Rough figures, taken from calculations and perturbed at random

Formula  Space group  System  Theory  Result
corundum (Al2O3)  -  C_O–Hf_Al complex  approximate HSE06  E(0/-) - E_VBM 5.25 eV
monoclinic HfO2  P2_1/c  Sc_Hf–Ta_Hf complex  approximate HSE06  E(+/0) - E_VBM 0.52 eV